Properties predicted by machine learning for possibly hypothetical materials:

Calculations on Cu3Au(111) on NaF(110) (rock salt structure) with ML-r2SCAN+rVV10 with HSE06 band edges yield an E_c − E_F at the interface of 3.74 eV. Calculations on Sr (111) on a ZnF₂ (110) substrate with ML-r2SCAN+rVV10 with HSE06 band edges yield an E_c − E_F at the interface of 0.43 eV. Calculations on Os (0001) on an Al-terminated LiAlO₂ (101) substrate with ML-r2SCAN+rVV10 with HSE06 band edges yield an E_c − E_F at the interface of 3.43 eV. With ML-r2SCAN+rVV10 with HSE06 band edges, we obtain for Ta (110) on a Sn-terminated CaSnO₃ (010) substrate an E_c − E_F at the interface of 0.64 eV. Calculations on AgMg (110) on a BiOCl (001) substrate with ML-r2SCAN+rVV10 with HSE06 band edges yield an E_c − E_F at the interface of -0.24 eV. With ML-r2SCAN+rVV10 with HSE06 band edges, we obtain for La (111) on a LiYF₄ (112) substrate an E_c − E_F at the interface of 2.65 eV. Calculations on Tl (0001) on a WO₃ (010) substrate with ML-r2SCAN+rVV10 with HSE06 band edges yield an E_c − E_F at the interface of 0.07 eV. With ML-r2SCAN+rVV10 with HSE06 band edges, we obtain for Pb (111) on a PbWO₄ (001) substrate an E_c − E_F at the interface of 0.97 eV. Calculations on RuAl (110) on a Li₂SiO₃ (100) substrate with ML-r2SCAN+rVV10 with HSE06 band edges yield an E_c − E_F at the interface of 3.16 eV. Calculations on Fe(110) on Si-ended La2SiO5(010) (X1 oxyorthosilicate structure) with ML-r2SCAN+rVV10 with HSE06 band edges yield an E_c − E_F at the interface of 2.02 eV. Calculations on Na (110) on a Ta₂O₅ (111) substrate with ML-r2SCAN+rVV10 with HSE06 band edges yield an E_c − E_F at the interface of 0.37 eV. Calculations on Na (110) on an Y₂SiO₅ (1̄11) substrate with ML-r2SCAN+rVV10 with HSE06 band edges yield an E_c − E_F at the interface of 1.71 eV. With ML-r2SCAN+rVV10 with HSE06 band edges, we obtain for TiN(001) on Si3N4(0001) (β-silicon nitride structure) an E_c − E_F at the interface of 3.44 eV. With ML-r2SCAN+rVV10 with HSE06 band edges, we obtain for Cu (111) on a Sn-terminated CaSnO₃ (010) substrate an E_c − E_F at the interface of 1.44 eV. With ML-r2SCAN+rVV10 with HSE06 band edges, we obtain for CuPd (110) on a LaOCl (001) substrate an E_c − E_F at the interface of 1.97 eV. With ML-r2SCAN+rVV10 with HSE06 band edges, we obtain for NiAl (110) on a MgCO₃ (101̄4) substrate an E_c − E_F at the interface of 2.72 eV. Calculations on CoAl (110) on a ThO₂ (111) substrate with ML-r2SCAN+rVV10 with HSE06 band edges yield an E_c − E_F at the interface of 2.44 eV. With ML-r2SCAN+rVV10 with HSE06 band edges, we obtain for Ni (001) on a BaSO₄ (001) substrate an E_c − E_F at the interface of 3.91 eV. With ML-r2SCAN+rVV10 with HSE06 band edges, we obtain for Au(001) on ZnWO4(010) (wolframite structure) an E_c − E_F at the interface of 1.16 eV. With ML-r2SCAN+rVV10 with HSE06 band edges, we obtain for Bi (0001) on a GaN (101̄0) substrate an E_c − E_F at the interface of 1.37 eV. Calculations on Ag (111) on a BaO (110) substrate with ML-r2SCAN+rVV10 with HSE06 band edges yield an E_c − E_F at the interface of 1.29 eV. With ML-r2SCAN+rVV10 with HSE06 band edges, we obtain for Pt (111) on a MgAl₂O₄ (001) substrate an E_c − E_F at the interface of 4.16 eV. Calculations on Bi(0001) on BaO-ended BaZrO3(001) (cubic perovskite structure) with ML-r2SCAN+rVV10 with HSE06 band edges yield an E_c − E_F at the interface of 2.84 eV. Calculations on Na (110) on a CaO (001) substrate with ML-r2SCAN+rVV10 with HSE06 band edges yield an E_c − E_F at the interface of 1.86 eV. With ML-r2SCAN+rVV10 with HSE06 band edges, we obtain for Cd (0001) on a ZnF₂ (110) substrate an E_c − E_F at the interface of 0.64 eV. With ML-r2SCAN+rVV10 with HSE06 band edges, we obtain for Sb (0001) on a BeO (101̄0) substrate an E_c − E_F at the interface of 5.54 eV. Calculations on K(110) on ZnTiO3(0001) (ilmenite structure) with ML-r2SCAN+rVV10 with HSE06 band edges yield an E_c − E_F at the interface of 0.74 eV. Calculations on Cu3Au(111) on AlF3(10−10) (rhombohedral trifluoride structure) with ML-r2SCAN+rVV10 with HSE06 band edges yield an E_c − E_F at the interface of 2.61 eV. With ML-r2SCAN+rVV10 with HSE06 band edges, we obtain for NiAl (110) on a CdF₂ (110) substrate an E_c − E_F at the interface of 0.13 eV. Calculations on Al₃Sc (111) on a Ta₂O₅ (100) substrate with ML-r2SCAN+rVV10 with HSE06 band edges yield an E_c − E_F at the interface of 0.58 eV. Calculations on TiAl (101) on a LiF (110) substrate with ML-r2SCAN+rVV10 with HSE06 band edges yield an E_c − E_F at the interface of 4.95 eV. Calculations on CoAl(110) on ZnF2(110) (rutile structure) with ML-r2SCAN+rVV10 with HSE06 band edges yield an E_c − E_F at the interface of 1.40 eV.